Estimated by a model fitted to DFT

## hexagonal YB2(11-20) with an α-Ga(001) overlayer
estimated r²SCAN+rVV10 results
work of separation: 2.4 J/m²

## hexagonal BeO(10-10) with a tetragonal SrHBr(001) overlayer
estimated r²SCAN+rVV10 results
work of separation: 0.6 J/m²